Within ML-r²SCAN with HSE06 band edges, carbon replacing oxygen in tetragonal lithium metaborate (remark: further charges may be stable) is found to have a transition level above valence band (+1/0) of 2.94 eV.
Within ML-hybrid DFT (HSE06), interstitial H in AgInTeS [Cc] (remark: further charges may be stable) is found to have a transition level above valence band (+1/0) of 1.16 eV.
The vanadium vacancy in VO(NO4) [P4/n, #85] was studied in ML-hybrid DFT (HSE06) (remark: further charges may be stable), where its transition level above valence band (+1/0) equals 1.25 eV.
Within ML-r²SCAN with HSE06 band edges, hydrogen replacing selenium in Ce2PoSe2 [Cmc21, #36] (remark: further charges may be stable) is found to have a transition level above valence band (+1/0) of 0.70 eV.